Approximate values: calculated results with some random noise added.

We report the approximate PBE0 pairing energy (Hf_Ge× + Y_Ge• → (Hf_Ge–Y_Ge)•, isolated defects minus complex) for a Hf–Y defect pair (HfGe–YGe) in alpha-quartz germania (#152) (remark: the host may rearrange around Hf_Ge–Y_Ge(+1); a lower state of Hf_Ge–Y_Ge(+1) may be missing; Y_Ge can rearrange into a lower defect; the host may rearrange around Y_Ge(+1)) as 0.48 eV.
If you need the pairing energy (Cd_In′ + H_i• → (Cd_In–H_i)×, isolated defects minus complex) for Cd on In's site next to interstitial H in zinc-blende InP (F-43m), approximate HSE06 gives about 0.8 eV.
Checked the approximate r2SCAN pairing energy (Hf_Al× + Hf_Al× → (Hf_Al–Hf_Al)×, isolated defects minus complex) for a Hf–Hf defect pair (HfAl–HfAl) in theta-aluminum oxide (#12) and got 1.05 eV.
The pairing energy (C_O••• + Ti_Al• → (C_O–Ti_Al)••••, isolated defects minus complex) that approximate HSE06 assigns to C on O's site next to Ti on Al's site in alpha-Al2O3 (R-3c) (remark: C_O–Ti_Al(+4) may not be converged) is -0.97 eV.
The pairing energy (S_Si× + Sb_Si• → (S_Si–Sb_Si)•, isolated defects minus complex) for a S–Sb defect pair (SSi–SbSi) in silicon-I, according to approximate HSE06, is 1.04 eV.
As for a C–Mg defect pair (CO–MgAl) in sapphire (aluminum oxide), the pairing energy (C_O•• + Mg_Al′ → (C_O–Mg_Al)•, isolated defects minus complex) with approximate r2SCAN comes out at 1.27 eV.
Estimated pairing energy (V_O× + V_Si′ → (V_O–V_Si)′, isolated defects minus complex) for a vacancy of O next to a vacancy of Si in α-quartz SiO2 (P3221) (approximate PBE0): about 5.3 eV.
